silicon hafnium magnesium oxide glass (Si<sub>0.49</sub>Hf<sub>0.45</sub>Mg<sub>0.06</sub>O<sub>1.94</sub>) / ML-r²SCAN (remark: a learned potential made the glass) / DC dielectric constant 9.2
TiPdCuIn [Pmm2] / ML-r²SCAN / rigidity modulus 42.0 GPa
CuCaSbSe3 [P2_1/m] / ML-r²SCAN / electron effective mass 0.34 m_e
Ti<sub>3</sub>Au/a-ZrO<sub>2</sub> stack, with 7 O/nm² at the interface / ML-r²SCAN (remark: a learned potential made the glass; this method failed a lab check) / metal gate effective work function 3.70 eV
amorphous Al59Hf23La18 oxide / ML-r²SCAN+rVV10 (remark: a learned potential made the glass) / Young's modulus (Y) 126 GPa
CuGeO<sub>3</sub> [P2<sub>1</sub>/c] / ML-r²SCAN, quasi-harmonic to first order / α<sub>V</sub>/3 at 300 K (r2SCAN) 7.2 ×10⁻⁶ K⁻¹
SnSe [Fm-3m], (100) face / ML-PBEsol / ionisation energy 4.14 eV
MoSi<sub>2</sub>N<sub>4</sub> monolayer supported on VS<sub>2</sub> / ML-r²SCAN+rVV10 with HSE06 band edges (remark: this method failed a lab check) / electron injection barrier 1.86 eV